Output of a DFT surrogate for real and hypothetical materials:

formula & symmetry & system & method & remark & result \\
\hline
rhombohedral Cu2 Ge1 Pb1 S4 & R3 & - & ML-r2SCAN and PBEsol+U & - & static permittivity 21.7 \\
Cd(0001) on top of KCl(001) & - & - & ML-r2SCAN+rVV10 with HSE06 band edges & - & electron barrier 2.77 eV \\
hexagonal C(0001) on top of orthorhombic BeSiN$_2$(010) & - & - & ML-r2SCAN+rVV10 & this method failed a lab check & work of separation 0.35 J/m² \\
orthorhombic O4 Rb2 Si1 Zn1 & Pmn2$_1$ & (010) surface & ML-r2SCAN meta-GGA & - & ionization potential 3.35 eV \\